Machine-learning estimates, not calculations

orthorhombic ScSi(010)/orthorhombic Ag3Sn(001) stack by estimated r2SCAN+rVV10 → separation work 1.72 J/m2
rock-salt MgO(100)/orthorhombic Sr3As4(010) stack by estimated r2SCAN+rVV10 → separation work 0.43 J/m2
orthorhombic Pd3Te2(021)/cubic Si(111) stack by estimated r2SCAN+rVV10 (remark: this method failed a lab check: work of separation) → separation work 2.53 J/m2
hexagonal CdSe(10-10)/rhombohedral B(10-11) stack by estimated r2SCAN+rVV10 → separation work 1.56 J/m2
tetragonal SnO(001)/orthorhombic perovskite NaMgF3(101) stack by estimated r2SCAN+rVV10 → separation work 0.29 J/m2
Fm-3m TiC(100) on Fd-3m ZnGa2O4(100) by estimated r2SCAN+rVV10 (remark: this method failed a lab check: work of separation) → separation work 1.49 J/m2
Ca(001) on GeO2(101) (rutile structure) by estimated r2SCAN+rVV10 (remark: this method failed a lab check: a work of adhesion's change between two substrates) → ideal work of separation (W_sep) 3.62 J/m2
hexagonal Be(0001)/hexagonal Hf2S(10-10) stack by estimated r2SCAN+rVV10 → separation work 2.25 J/m2
fluorite-type PrH2(111)/fcc Ag(111) stack by estimated r2SCAN+rVV10 → separation work 1.45 J/m2
cubic AuZn(100)/pyrite-type PdAs2(100) stack by estimated r2SCAN+rVV10 → separation work 2.21 J/m2
hexagonal NbSi2(10-10)/cubic MnS(100) stack by estimated r2SCAN+rVV10 (remark: this method failed a lab check: work of separation) → separation work 1.5 J/m2
cubic YbHg(110)/γ′-Cu3Al(100) stack by estimated r2SCAN+rVV10 → separation work 2.39 J/m2
P21/m TaS3(10-1) on Pnma Ca2SiO4(100) by estimated r2SCAN+rVV10 (remark: this method failed a lab check: work of separation) → separation work 0.47 J/m2
pyrite-type RuSe2(100)/cubic MgAl2O4(100) stack by estimated r2SCAN+rVV10 → separation work 1.5 J/m2
B2 TiRe(110)/tetragonal Cu2HgSiTe4(110) stack by estimated r2SCAN+rVV10 (remark: this method failed a lab check: work of separation) → separation work 2.37 J/m2
bcc Nb(110)/orthorhombic Bi2TeO5(100) stack by estimated r2SCAN+rVV10 (remark: this method failed a lab check: work of separation) → separation work 3.41 J/m2
fcc Cu(110)/orthorhombic Ti9Se2(010) stack by estimated r2SCAN+rVV10 → separation work 2.44 J/m2
rhombohedral PtTe(0001)/orthorhombic W2C(101) stack by estimated r2SCAN+rVV10 → separation work 2.31 J/m2
Pnma IrGe(001) on P42/mnm TaO2(110) by estimated r2SCAN+rVV10 → separation work 1.32 J/m2
D022 NbGa3(001)/trigonal AgScSe2(10-10) stack by estimated r2SCAN+rVV10 (remark: this method failed a lab check: work of separation) → separation work 1.62 J/m2
I41/amd TaBO4(110) on I4/mmm K2UO4(001) by estimated r2SCAN+rVV10 → separation work 0.4 J/m2
D022 NbGa3(101)/hexagonal Sr(10-11) stack by estimated r2SCAN+rVV10 → separation work 2 J/m2
hexagonal HfB2(10-11)/tetragonal AgGaSe2(101) stack by estimated r2SCAN+rVV10 (remark: this method failed a lab check: work of separation) → separation work 1.58 J/m2
Im-3m W(111) on Pm-3m ThRh3(111) by estimated r2SCAN+rVV10 → separation work 4.5 J/m2